The following values are all machine-learning estimates of the named functional's results, rather than calculations or measurements. Some random noise has been added.

For Cl on the C sublattice directly beside Te on the C sublattice in SiC (F-43m), the neutral-pair binding energy expected from ML-HSE06 is -0.87 eV.
At the ML-r2SCAN level, the dopant segregation energy (positive if the dopant prefers the semiconductor interior to every interface site) for the Ge-on-Si substitution at the interface between GdSi2 and Si(001) (remark: an idealized interface) is -0.3 eV.
For the relaxed separation work (lower of the values for leaving the impurity on the film or on the substrate) for the Ru(0001)/rock salt-type ZrC(110) boundary decorated with 9.6e14 atoms/cm² of Cr (remark: not checked against measurements), the ML-r2SCAN value is 4.3 J/m².
The ML-r2SCAN functional places the separation energy per unit area (after relaxation, impurity kept on the side that minimizes the energy) for the Os(0001)-on-C-ended tungsten carbide-type WC(0001) interface carrying F at a coverage of 0.38 ML (remark: not checked against measurements) at 0.53 J/m2.
Applied to Zn on the Si sublattice at the plane of contact between ScRh3 (relaxed from COD 2310176) and Si(110) (remark: an idealized interface), ML-r2SCAN gives the segregation energy (minimum dopant energy over interface sites minus its energy within the semiconductor) as -1.65 eV.
The ML-r2SCAN prediction for the interfacial segregation energy of Pt at an interstitial site where WN meets Si(110) (remark: an idealized interface) is -1.5 eV.
For the Al3Sc(111)/Al-ended Ta2AlC(0001) (211 MAX structure) interface after the addition of B at a dose of 1.2e15 cm^-2 (remark: this method has passed no lab check, and failed one on pairs that react), ML-r2SCAN+rVV10 gives the work of separation as about 2.58 J/m².
For the first-neighbour pair formed by Mo at an interstitial site and interstitial B in germanium, ML-HSE06 gives the complex binding energy (sum of the two neutral formation energies minus that of the neutral pair) as 2.1 eV.
